Surrogate-model predictions

Within ML-predicted HSE06, Si on Mo's site next to Zn on Mo's site in 2H-MoS2 in P63/mmc (remark: shallow levels aren't counted) is found to have a transition level below conduction band (0/-1) of 1.17 eV. A pair made of nitrogen replacing oxygen and tungsten replacing tin in rutile tin dioxide in #136 was studied in ML-estimated HSE06 (remark: shallow levels aren't counted), where its transition level below conduction band (+6/+5) equals 2.71 eV. Within ML-predicted HSE06, a pair made of molybdenum replacing lanthanum and sulfur replacing oxygen in hexagonal lanthanum oxide (remark: shallow levels aren't counted) is found to have a transition level below conduction band (+2/+1) of 2.84 eV. Be on Hf's site next to Zr on Hf's site in monoclinic HfO2 in P21/c was studied in estimated HSE06 (remark: shallow levels aren't counted), where its transition level below conduction band (+1/0) equals 4.97 eV. Within estimated HSE06, a pair made of germanium replacing aluminum and phosphorus replacing nitrogen in w-aluminum nitride (remark: shallow levels aren't counted) is found to have a transition level below conduction band (+2/+1) of 5.41 eV. Within ML-HSE06, a pair made of an oxygen monovacancy and a copper interstitial defect in ordered Hf0.5Zr0.5O2 in #7 (alloy with ordered site occupancy) (remark: shallow levels aren't counted) is found to have a transition level below conduction band (-1/-2) of 0.39 eV. Within ML-HSE06, As on P's site next to Mg on Ga's site in zinc-blende GaP in F-43m (remark: shallow levels aren't counted) is found to have a transition level below conduction band (0/-1) of 2.11 eV. Within estimated HSE06, a pair made of lithium replacing aluminum and silicon replacing aluminum in alpha-alumina (remark: shallow levels aren't counted) is found to have a transition level below conduction band (+1/0) of 7.23 eV. Within ML-HSE06, a pair made of indium replacing carbon and nickel replacing carbon in 3C-silicon carbide (remark: shallow levels aren't counted) is found to have a transition level below conduction band (0/-1) of 0.44 eV. A pair made of boron replacing aluminum and a hydrogen interstitial defect in B3 aluminum arsenide was studied in ML-estimated HSE06 (remark: shallow levels aren't counted), where its transition level below conduction band (+1/-1) equals 1.11 eV. Within surrogate HSE06, a pair made of hafnium replacing tin and a fluorine interstitial defect in α-tin monoxide (remark: shallow levels aren't counted) is found to have a transition level below conduction band (0/-1) of 0.41 eV. Within ML-HSE06, a pair made of germanium replacing cadmium and a tellurium monovacancy in zinc-blende cadmium telluride in #216 (remark: shallow levels aren't counted) is found to have a transition level below conduction band (+2/0) of 0.47 eV. A pair made of selenium replacing oxygen and tantalum replacing zirconium in m-zirconia was studied in estimated HSE06 (remark: shallow levels aren't counted), where its transition level below conduction band (+1/0) equals 0.8 eV. A pair made of sodium replacing germanium and selenium replacing silicon in zinc-blende Si0.5Ge0.5 in #216 (alloy with ordered site occupancy) was studied in estimated HSE06 (remark: shallow levels aren't counted), where its transition level below conduction band (+1/0) equals 0.83 eV. Within ML-predicted HSE06, a pair made of a copper interstitial defect and a lithium interstitial defect in diamond (carbon) (remark: shallow levels aren't counted) is found to have a transition level below conduction band (+2/+1) of 3.57 eV. A pair made of phosphorus replacing gallium and silicon replacing oxygen in IGZO (InGaZnO4) in #10 (alloy with ordered site occupancy) was studied in estimated HSE06 (remark: shallow levels aren't counted), where its transition level below conduction band (+2/0) equals 1.22 eV.